A fitted model's guesses for materials that may not exist

formula; symmetry; case; functional; remark; result
IrFeSi2; P21; -; ML-r²SCAN; -; bulk modulus K 209 GPa
CsV(Fe2Ni4)2·6H2O; C2/m; -; ML-HSE; -; estimated band gap 0.9 eV
Pm-3m TbMg(100) on P213 FeSi(100); -; -; ML-r²SCAN+rVV10 with HSE06 band edges; "this method failed a lab check; 4f levels left out"; n-type barrier height 0.8 eV
Mo(111)–1L PtS2 interface; -; -; ML-r²SCAN+rVV10 with HSE06 band edges; this method failed a lab check; n-type barrier height 1.7 eV
NbRu(101)/Sc2S3(001); -; -; ML-r²SCAN+rVV10 with HSE06 band edges; this method failed a lab check; n-type barrier height 0.2 eV
bilayer ThNBr; -; -; ML-r²SCAN+rVV10; this method failed a lab check; work of adhesion (Wad) 0.37 J/m2
ScGa; I41/a; Ga and Sc on each other's sites, charge: 0; ML-r²SCAN; -; site-exchange energy for two neighboring atoms 2.9 eV
Zn(0001) on SiO2(001) (α-cristobalite structure); -; -; ML-r²SCAN+rVV10 with HSE06 band edges; -; n-type barrier height 3.2 eV